Calculated results with some random noise added

We ran approximate r2SCAN on mobile interstitial As [+3] in crystalline InGaZnO4, with Ga and Zn ordered in rows and found that its diffusion barrier (along [0 1 0]) is 1.19 eV.
We ran approximate HSE06 on a nearest-neighbor pair of a vacancy on the Zn site and a vacancy on the O site in wurtzite ZnO and found that its +2/+1 level below the conduction band minimum is 2.73 eV.
When the C_O-Y_Al pair in α-Al2O3 is calculated with approximate HSE06, the E(0/-1) − E_VBM is 3.52 eV.
We ran approximate HSE06 on an O vacancy in zircon, ZrSiO4 and found that its position of the +2/0 level above the VBM is 3.4 eV.